ML-r2SCAN+rVV10 gives monoclinic Ge3Te4 (space group C2/m) a plasma frequency of 3.86 eV.
ML-r2SCAN meta-GGA gives Na4TeO5 (space group I4/m) a low-frequency dielectric constant of 8.1.
ML-r2SCAN on a learned potential's paths predicts that Fe vacancy diffusion in tetragonal Mo4FeB3 (space group I4/mcm) (path: the easiest) has a migration energy ΔEm of 2.26 eV.
ML-r2SCAN with HSE06 band edges gives ScPt deposited on c-BN(110) (remark: this method failed a lab check) an electron injection barrier of 2.93 eV.
ML-PBEsol+U gives RaMnSbF (space group P4/mbm) a low-frequency dielectric constant of 15.0.
ML-HSE06 hybrid DFT predicts that the (100) orthorhombic TeSeO4 surface (space group Ima2) (from the bulk band edges) has an ionisation energy of 7.36 eV.
ML-r2SCAN+rVV10 predicts that monoclinic YAgSe3 (space group C2/m) has a predicted energy band gap of 0.36 eV.
ML-r2SCAN, quasi-harmonic to first order gives rhombohedral CaSc2Co18B7 (space group R-3m) an αV/3 at 300 K (r2SCAN) of 9.9 ppm/K.
ML-r2SCAN+rVV10 gives the (001) triclinic Cs8Pb7ZnBr24 surface (space group P-1) a γ_surf of 0.22 J m⁻².
ML-r2SCAN meta-GGA gives monoclinic SrAg2MnV2O8 (space group C2/c) an average linear thermal expansion coefficient at 300 K of 10.9 ppm/K.
ML-HSE06 hybrid DFT gives monoclinic Rb2HgI4 (space group P21/m) a high-frequency dielectric constant ε∞ of 3.57.
ML-r2SCAN meta-GGA predicts that the (101) tetragonal PdPt5Cu4 surface (space group P4/mmm) has a γ_surf of 1.84 J m⁻².
ML-r2SCAN with HSE06 band edges gives PdCu3 on GaSb(110) (remark: this method failed a lab check) an electron injection barrier of 0.35 eV.
ML-r2SCAN+rVV10 gives the CuTe2Se homobilayer (remark: this method failed a lab check) a reversible work of separation per unit interface area of 0.440 J m⁻².
ML-HSE06 hybrid DFT gives hexagonal Cs2TcH9 (space group P-62m) a predicted energy band gap of 5.82 eV.
ML-r2SCAN meta-GGA gives orthorhombic BiZn2F6 (space group C222) (remark: without LO-TO splitting) a highest optical phonon frequency at Γ of 440 cm-1.
ML-RPBE gives the (310) tetragonal CaTi4N5 surface (space group I4/m) a RPBE ΔE_ads(*O) of -0.58 eV.
ML-r2SCAN meta-GGA gives a neutral S vacancy in Hg4PoS3 (space group Pmn21) (S-rich) a ΔEf of 1.03 eV.
ML-r2SCAN+rVV10 predicts that the MnNiS4 homobilayer (remark: this method failed a lab check) has a reversible work of separation per unit interface area of 0.405 J m⁻².
ML-r2SCAN with HSE06 band edges predicts that Ni at the Zn position (Ni_Zn) in trigonal BaCaZn2O2Se2 (space group P3m1) (remark: further charges may be stable) has an ε(0/-) − Ev of 2.45 eV.
ML-r2SCAN meta-GGA predicts that monoclinic YMgAuO3 (space group P21/m) has a predicted energy band gap of 2.16 eV.
ML-r2SCAN+rVV10 with HSE06 band edges gives CoAl(110) on a Ta3N5(011) substrate an electron injection barrier of 0.19 eV.
ML-r2SCAN meta-GGA predicts that monoclinic Pb2SiO5 (space group C2/c) has a low-frequency dielectric constant of 19.5.
ML-HSE06 hybrid DFT predicts that triclinic SrTiSeO6 (space group P1) has a predicted energy band gap of 4.10 eV.
ML-r2SCAN meta-GGA gives La2AgAl7 (space group P-4m2) a plasma frequency of 2.76 eV.
ML-r2SCAN+rVV10 with HSE06 band edges gives Al(001) on a tetragonal zirconia-type ZrO2(001) substrate an electron injection barrier of 0.86 eV.
ML-r2SCAN+rVV10 predicts that the (0001) trigonal KCa4Hg2TlC16 surface (space group P3m1) has an E_vac − EF of 3.04 eV.
ML-r2SCAN+rVV10 with HSE06 band edges predicts that GaP(110) deposited on Ba2ZnBi2(110) has a ΔEv (GaP relative to Ba2ZnBi2) of -1.51 eV.
ML-r2SCAN meta-GGA gives the (130) orthorhombic NaTa2O5 surface (space group Cmcm) an E_vac − EF of 2.66 eV.
ML-r2SCAN+U gives Fe15CoBi2PdO30 (space group P-1) a shear modulus of 69 GPa.
ML-r2SCAN meta-GGA gives DyAu2Al2 (space group P4/nmm) a shear modulus of 38.4 GPa.
ML-r2SCAN meta-GGA predicts that triclinic Y2Sc5GePt3 (space group P-1) has a plasma frequency of 1.75 eV.